# Output of a DFT surrogate for real and hypothetical materials

With ML-r2SCAN meta-GGA, we obtain for Y5GeSb3 in P63/mcm an Im ε_inter at ħω = 1.25 eV of 15.7. Calculations on Sr7Br2F12 in P-6 with ML-r2SCAN meta-GGA yield a largest piezoelectric energy harvesting (PEH) figure of merit of 0.97 GPa. With ML-r2SCAN meta-GGA, we obtain for MgIrO4 in I41md a V/N of 10.6 A^3/atom. Calculations on Co3Zn in P4/nmm with ML-r2SCAN meta-GGA yield a total DOS at the Fermi energy of 0.62 per eV per atom. With ML-r2SCAN meta-GGA, we obtain for CaAl6 in Pm-3m a plasmonic FOM (−Re ε/Im ε) at 633 nm of 0.18. Calculations on NaCuVO4 in Pnma (T = 300 K) with ML-r2SCAN meta-GGA yield a cutoff frequency for 90% of the phonon heat transport of 210 cm⁻¹. With ML-r2SCAN meta-GGA, we obtain for SrRuPt2Ga4 in R-3m a reflectivity for light of wavelength 550 nm of 51.6 %. Calculations on H replacing S in niobium trisulfide (NbS3) in P-1 (at the allowed chemical potentials that minimize its formation energy) with ML-r2SCAN+rVV10 with HSE06 band edges (remark: further charges may be stable) yield a formation energy at the VBM for charge state -1 of 2.08 eV. Calculations on CaHf(BO3)2 in R-3 with ML-r2SCAN meta-GGA yield a vibrational contribution to the free energy at 298 K of 74 meV/atom. Calculations on Pb5Te4Se in I4/mmm with ML-r2SCAN+rVV10 yield a mean sound velocity vm of 2.03 km s⁻¹. Calculations on Cu2CdBTe4 in I-42m with ML-r2SCAN+rVV10 yield a formation energy with SOC of -0.05 eV per atom. Calculations on Ti7In2Cu7C3N20 in P-1 with ML-r2SCAN meta-GGA yield a linear birefringence of 0.534.